These calculated values have been blurred a little, so none is exact

| compound | space group | system | method | transition level (1−/3−) below E$_{c}$ [eV] |
|---|---|---|---|---|
| HfO$_{2}$ | Pca2$_{1}$ | (F$_\text{O}$ + Sr$_\text{Hf}$) complex | approximate HSE | 0.54 |